README: all listed values are machine-learned estimates of what the stated method would give and should not be cited as calculations or measurements. Some random noise has been added.

Using ML-estimated r²SCAN, we find that the separation energy per unit area (after relaxation, impurity kept on the side that minimizes the energy) for a layer of Mo(110) on a substrate of bixbyite-structured Y2O3(110) with 7.6e14 nitrogen atoms per square centimetre sandwiched between them (remark: not checked against measurements) is 1.2 J/m^2.
If you need the relaxed separation work for a film of Ti(0001) on Sr-terminated orthorhombic perovskite-structured SrHfO3(010) with sulfur at 1/4 monolayer coverage at the interface (remark: not checked against measurements), ML-estimated r²SCAN gives 1.58 J/m^2.
Using ML-estimated r²SCAN+rVV10, we find that the relaxed work of separation (cost per unit area of detaching the film, with the impurity on the more favourable face) for Ta-terminated TaN(0001) (tungsten carbide type) covered first with nitrogen at 0.71 monolayer coverage and then with Ag(111) (remark: this method has passed no lab check, and failed one on pairs that react) is about 1.13 J/m^2.
ML-estimated r²SCAN+rVV10 predicts the relaxed work of separation (cost per unit area of detaching the film, with the impurity on the more favourable face) for the RuAl(110)/Re-terminated rhenium diboride-structured ReB2(0001) interface with 7.9e14 atoms/cm² of hydrogen (remark: this method has passed no lab check, and failed one on pairs that react) to be about 3.7 J/m^2.
In this work, the relaxed work of adhesion for Sn(100) deposited over boron at 8.2 atoms per nm² on lithium niobate-structured LiNbO3(11-20) (remark: not checked against measurements) at the ML-estimated r²SCAN level is 0.5 J/m^2.
The ML-estimated r²SCAN value of the film-substrate work of separation (including relaxation, with the impurity remaining on the surface where it is more stable) for the Sb(0001)/Nb-terminated aluminium diboride-structured NbB2(0001) junction incorporating an amount of chlorine equivalent to 0.86 ML (remark: not checked against measurements) is about 0.2 J/m^2.
With the ML-estimated r²SCAN+rVV10 functional, the relaxed separation work (lower of the values for leaving the impurity on the film or on the substrate) for a layer of TiN(001) on a substrate of MnP-structured PtSi(111) with hydrogen at 12.8 atoms per nm² sandwiched between them (remark: this method has passed no lab check, and failed one on pairs that react) works out to 0.3 J/m^2.
